Learned estimates of DFT results (not first-principles results):

compound, space group, case, theory, remark, result
HfRh3 on an AlGaN2(10-10) substrate, -, -, ML-r2SCAN, -, interfacial energy 1.56 J/m^2
EuCrO4F, P21/c, chromium-on-europium antisite, ML-HSE06, further charges may be stable, (+/0) charge transition level above the VBM 1.30 eV
TiNiGa on a GaN(000-1) substrate, -, -, ML-r2SCAN with HSE06 band edges, this method failed a lab check, n-type barrier height 0.85 eV
Ni2PtTe6, C2/m, -, ML-r2SCAN+rVV10, -, bulk modulus B 51.6 GPa
Ag2MnSnTe4, I-42m, at 300 K, ML-r2SCAN+rVV10, -, isotope-pure lattice thermal conductivity (LTC) 1.05 W/(m·K)
Sc10Al3SiPt3S5, P3m1, -, ML-r2SCAN, -, plasma frequency ωp 2.29 eV
amorphous Hf74Si13Mg13 oxide, -, -, ML-r2SCAN+rVV10, a learned potential made the glass, elastic modulus (E) 138 GPa
amorphous K35Ge27Ga23W15 oxide, -, -, ML-r2SCAN with HSE06's shift, a learned potential made the glass; this method failed a lab check, predicted Tauc gap 4.56 eV
(02-21)-oriented SO3 surface, R-3c, -, ML-r2SCAN+rVV10, -, surface energy σ 0.34 J/m^2
(312)-oriented Ba4MnF10 surface, I4/m, from the bulk band edges, ML-HSE06, -, E_vac − E_VBM 6.58 eV
Cs2CdGeTe4, C2, Cs vacancy, ML-r2SCAN+rVV10 with HSE06 band edges, further charges may be stable, (0/-) charge transition level above the VBM 0.32 eV
Sr5Cd2B6Se12O4, R-3m, -, ML-r2SCAN, -, formation energy -1.58 eV/atom
Pb5Zr2Ti3O15, Cmm2, "lead vacancy (V_Pb) diffusion, ion charge: 2, path: the easiest", ML-HSE06 on a learned potential's paths, -, migration energy 2.67 eV
ZnSi3Ru3P4, P-6m2, -, ML-r2SCAN, -, plasma frequency ωp 2.85 eV
tetragonal Ba2Nb5O9(001)/rhombohedral RbDyO2(10-14) interface, -, -, ML-r2SCAN+rVV10, this method failed a lab check, ideal work of separation 1.51 J/m^2
Sc2SBr2, I-42m, -, ML-r2SCAN, -, electrical resistivity at 300 K 93 uOhm cm
P4mm BaTiO3(110) on Fddd BaAu2P4(001), -, -, ML-r2SCAN+rVV10 with HSE06 band edges, -, VBO (BaTiO3 relative to BaAu2P4) -2.82 eV
MgB2GeN4, I-42m, -, ML-PBE0, -, predicted band-gap energy 5.33 eV
amorphous W0.61Ta0.2Si0.19, -, -, ML-r2SCAN, a learned potential made the glass, ΔEf 0.14 eV/atom
amorphous hafnium scandium silicon oxynitride (Hf0.51Sc0.41Si0.08O1.261N0.356), -, -, ML-r2SCAN+rVV10, a learned potential made the glass, ΔEf -3.24 eV/atom
amorphous Si0.8Ti0.11Zn0.09O1.91, -, -, ML-r2SCAN+rVV10, a learned potential made the glass, mass per unit volume 2.48 g/cm³
amorphous Ag21Ga33Ti23Se23, -, -, ML-r2SCAN+rVV10, a learned potential made the glass, mass per unit volume 6.41 g/cm³
amorphous B0.4Ti0.36H0.17Si0.07 (1.893 g/cm3), -, -, ML-r2SCAN+rVV10, a learned potential made the glass, ΔEf -0.40 eV/atom
LaCu2Zn10, Fmmm, -, ML-r2SCAN, -, modulus of rigidity (G) 46.6 GPa